At the ML-HSE06 level, CaZnTe2 (space group P2) shows an estimated band gap of 2.26 eV. At the ML-HSE06 level, CsCu4F13 (space group C2/c) shows an estimated band gap of 2.89 eV.